formula, symmetry, method, bulk resistivity at room temperature [micro-ohm cm]
ErRh3C, I-4m2, ML-r2SCAN meta-GGA, 26.4
Pt7Cu, "Fm-3m, cubic", ML-PBEsol + SOC, 12.1
BiAuTe2, "R-3m, rhombohedral", ML-PBEsol + SOC, 52
ScCrMnC2, "C2/m, monoclinic", ML-DFT (PBEsol), 71
La3In4Si, "I4/mcm, tetragonal", ML-r2SCAN meta-GGA, 169
Sr2Pd2Ag15, "R-3m, rhombohedral", ML-r2SCAN meta-GGA, 7.5
Mg4Cu7Si2Ni5, "P2_1/m, monoclinic", ML-DFT (PBEsol), 11.2
Ta2TiGa10Pd5RuRh2, P4/mmm, ML-r2SCAN meta-GGA, 26.4
ScZrN, "P6_3mc, hexagonal", ML-DFT (PBEsol), 39.9
Ir2VTe2, Pbam, ML-PBEsol + SOC, 88
Si3Cu, "R-3m, rhombohedral", ML-r2SCAN meta-GGA, 20.2
V6MoMn5, "Immm, orthorhombic", ML-r2SCAN meta-GGA, 14.3
SrScSbS, "Immm, orthorhombic", ML-r2SCAN meta-GGA, 46.4
HfGaSb2, "Pbca, orthorhombic", ML-r2SCAN meta-GGA, 38.9
TiNiPd6, "P4/mmm, tetragonal", ML-PBEsol + SOC, 24.8
Zr3C2, R-3c, ML-r2SCAN meta-GGA, 37.3
Ho2Au3Pb3, "Pmmm, orthorhombic", ML-r2SCAN meta-GGA, 28.0
FeCoP2, "P6_3/mmc, hexagonal", ML-r2SCAN meta-GGA, 21.6
BaRhGa4, Pmma, ML-r2SCAN meta-GGA, 37.0
Cu3Te2, "R32, rhombohedral", ML-PBEsol + SOC, 23.9
AgZn5, P-62m, ML-r2SCAN meta-GGA, 5.5
VCr2B4, "P4/mmm, tetragonal", ML-r2SCAN meta-GGA, 21.5
413 MAX phase AlTi4N3, -, ML-DFT (PBEsol), 43.6
Rb2Er3Te6, "Imm2, orthorhombic", ML-r2SCAN meta-GGA, 72
Au8Sn3, "R-3m, rhombohedral", ML-PBEsol + SOC, 25.0
AgHf2S4, "Fd-3m, cubic", ML-r2SCAN meta-GGA, 91
ZnHf2VN2, P63/mmc, ML-DFT (PBEsol), 73
La5Sn13, "Immm, orthorhombic", ML-r2SCAN meta-GGA, 67
Er3GaSn4, "C2/m, monoclinic", ML-r2SCAN meta-GGA, 36.2
Ho3TiTl4CoCu5, "P4/mmm, tetragonal", ML-r2SCAN meta-GGA, 34.2
MnNbTc, I4mm, ML-DFT (PBEsol), 24.4
Hf5Si4, "R3m, rhombohedral", ML-DFT (PBEsol), 67